To the reader: each result here is what a machine-learned model estimates the named functional would give, not a calculation or measurement. Some random noise has been added.

[ML-HSE06] The pair binding energy (positive means attraction) for neutral defects for a complex of a Fe dopant on a Mg site and a N dopant on an O site in MgO is 4.0 eV.
For reference, the ML-r²SCAN interfacial segregation energy for the Ru_i defect in the interfacial region of BaGe6/silicon (110) (remark: an idealized interface) is about -0.70 eV.
For the nickel monoaluminide (110)-on-dititanium nitride (110) (anti-rutile type) interface carrying hydrogen at 4.8 atoms per nm² (remark: this method has passed no lab check, and failed one on pairs that react), we find the ML-r2SCAN+rVV10 film-substrate work of separation (including relaxation, with the impurity remaining on the surface where it is more stable) to be about 1.8 J/m2.
The ML-r²SCAN data give the segregation energy (negative when the best interface site is more stable than a site inside the semiconductor) for the hafnium interstitial at the interface between TaYO4 and silicon (001) (remark: an idealized interface; a learned potential made the glass) as -1.6 eV.
Question: For the Ni_{Si}–Hᵢ center in zincblende Si₀.₅Ge₀.₅ (alloy with ordered site occupancy), what is the binding energy (energy cost of separating the pair) for neutral defects in ML-HSE06? Answer: about 2.0 eV.
What does ML-r²SCAN give for the interface segregation energy (referenced to the dopant inside the semiconductor, negative if the best interface site attracts it) of the cadmium (hcp)/silicon (111) heterointerface hosting one palladium atom in an interstitial position (remark: an idealized interface)? -1.8 eV.
Our ML-HSE06 estimate of the association energy for neutral defects (energy released on pairing) for Ta on Ge's site next to interstitial C in diamond-cubic Ge (Fd-3m) is 2.85 eV.
[ML-HSE06] The binding energy (positive if they attract) (between neutral defects) for a Bi–Se defect pair (BiO–SeO) in quartz-type germanium dioxide is 0.2 eV.
For the Fe interstitial paired with the Mn interstitial in Si, the Eb (neutral pair from neutral constituents, positive means attraction) expected from ML-HSE06 is 1.37 eV.
At the ML-HSE06 level, the binding energy (positive if they attract) (between neutral defects) for a Mn-on-Ga substitution next to the F interstitial in wurtzite GaN is 1.73 eV.
Entry for N on Si's site next to interstitial Ti in diamond cubic Si (Fd-3m): ML-HSE06 binding energy (positive if they attract) (between neutral defects) = 2.1 eV.
ML-HSE06 | a nearest-neighbor Sc(i)–Ta(Zr) pair in hafnium zirconium oxide HfZrO4 (Pc, no. 7, alloy in an ordered configuration) | pairing energy (neutral pair from neutral constituents, isolated defects minus complex) | about 0.3 eV
Method: ML-r²SCAN; property: segregation energy (negative when the best interface site is more stable than a site inside the semiconductor); structure: the Al_i defect at the plane of contact between Al0.6Hf0.4O1.7 and SiGe (001) (remark: an idealized interface; a learned potential made the glass); value: -3.6 eV.
Evaluating the E$_{b}$ (> 0 is attractive) for neutral pair from neutral constituents for the Cu$_\text{Ga}$–Ni$_\text{i}$ pair in zincblende gallium phosphide with ML-HSE06 gives 2.2 eV.
In the case of the complex formed by a substitutional As atom and an interstitial W atom in diamond cubic Si, the binding energy of the complex (neutral pair from neutral constituents, > 0 is attractive) from ML-HSE06 is about 0.2 eV.
